Estimates from a network trained on simulations for materials that may not exist (not simulated directly)

Calculations on Sr7CdW16O48 (space group Cm) with ML-r²SCAN+U yield an estimated band gap Eg of 1.84 eV.